Estimated by a model fitted to DFT

* Pd(100) on top of RbDyO₂(101̄1): estimated r2SCAN+rVV10 (remark: this method failed a lab check: work of separation) work of separation 1.01 J/m²
* P21/c Ba3P14(010) on Pnma SrZnO2(101): estimated r2SCAN+rVV10 work of separation 0.67 J/m²
* HfRu(100) on top of RuTe₂(100): estimated r2SCAN+rVV10 (remark: this method failed a lab check: work of separation) work of separation 2.89 J/m²
* Pnma InSbS3(001) on P4/nmm BiOCl(001): estimated r2SCAN+rVV10 work of separation 0.18 J/m²
* Cd(101̄0) on top of Co₂FeSi(110): estimated r2SCAN+rVV10 work of separation 2.17 J/m²
* I4/mmm TaNi2(110) on I4/m Ga2Te5(100): estimated r2SCAN+rVV10 (remark: this method failed a lab check: work of separation) work of separation 2.05 J/m²
* Ba₃SnO(100) on top of ZnGeAs₂(100): estimated r2SCAN+rVV10 (remark: this method failed a lab check: work of separation) work of separation 1.74 J/m²
* ScS(100) on top of NaInSe₂(101̄4): estimated r2SCAN+rVV10 (remark: this method failed a lab check: work of separation) work of separation 0.81 J/m²
* Pd₂B(110) on top of TaTe₄(100): estimated r2SCAN+rVV10 work of separation 1.15 J/m²
* P21/c BaO2H2(001) on F-43m ZnS(111)B: estimated r2SCAN+rVV10 work of separation 1.04 J/m²
* Ir(100) on top of FeAs₂(101): estimated r2SCAN+rVV10 (remark: this method failed a lab check: work of separation) work of separation 3.73 J/m²
* NiTe₂(0001) on top of Ho(0001): estimated r2SCAN+rVV10 work of separation 2.5 J/m²
* CaPdF₆(011̄2) on top of BaBr₂(001): estimated r2SCAN+rVV10 work of separation 0.42 J/m²
* Ni₂In₃(101̄0) on top of Mg(0001): estimated r2SCAN+rVV10 work of separation 2.02 J/m²
* R-3m YOF(0001) on R-3m MgAl2Se4(0001): estimated r2SCAN+rVV10 work of separation 0.34 J/m²
* CuTe(001) on top of TiO(201̄): estimated r2SCAN+rVV10 work of separation 1.79 J/m²
* LaCu₂(101̄0) on top of Ni₂Ge(101): estimated r2SCAN+rVV10 work of separation 3.12 J/m²
* In(101) on top of Ag₂MoO₄(111): estimated r2SCAN+rVV10 (remark: this method failed a lab check: work of separation) work of separation 0.88 J/m²
* Ni₃Si(111) on top of Re(0001): estimated r2SCAN+rVV10 work of separation 4.88 J/m²
* Bi(011̄5) on top of Zr₂InN(0001): estimated r2SCAN+rVV10 work of separation 2.36 J/m²
* Pnma BaCeO3(001) on I-42d ZnSnSb2(110): estimated r2SCAN+rVV10 work of separation 1.15 J/m²
* BaF₂(110) on top of TiNiSn(110): estimated r2SCAN+rVV10 work of separation 1.06 J/m²
* VNi₃(101) on top of Pd(100): estimated r2SCAN+rVV10 work of separation 5.08 J/m²
* NdSe(100) on top of cubic TaN(100): estimated r2SCAN+rVV10 work of separation 1.33 J/m²
* TaIrTe₄(001) on top of ScSi(001): estimated r2SCAN+rVV10 work of separation 0.76 J/m²
* PdGe(011) on top of RbDyO₂(0001): estimated r2SCAN+rVV10 (remark: this method failed a lab check: work of separation) work of separation 0.52 J/m²
* Cmcm HfGe2(010) on C2/c BiVO4(010): estimated r2SCAN+rVV10 (remark: this method failed a lab check: work of separation) work of separation 2.11 J/m²
* B-type pentoxide-type Nb₂O₅(111)/Ti(0001) interface: estimated r2SCAN+rVV10 (remark: this method failed a lab check: a work of adhesion's change between two substrates) work of separation 3.82 J/m²
* Ag(111) on top of AgGaTe₂(110): estimated r2SCAN+rVV10 (remark: this method failed a lab check: work of separation) work of separation 1.01 J/m²
* K-terminated cubic perovskite-type KMgF₃(001)/Bi(0001) interface: estimated r2SCAN+rVV10 (remark: this method failed a lab check: a work of adhesion's change between two substrates) work of separation 0.18 J/m²
* AuZn(110) on top of SrMg₂N₂(0001): estimated r2SCAN+rVV10 (remark: this method failed a lab check: work of separation) work of separation 1.51 J/m²
* CaGa₂As₂(112̄0) on top of AlAs(110): estimated r2SCAN+rVV10 work of separation 0.93 J/m²